Estimates for ideal, clean interfaces

When iridium(111) on a zinc metatitanate (10−14) substrate is calculated with ML-r²SCAN+rVV10 (remark: this method failed a lab check: a work of adhesion's change between two substrates), the interface separation energy is 1.44 J m-2.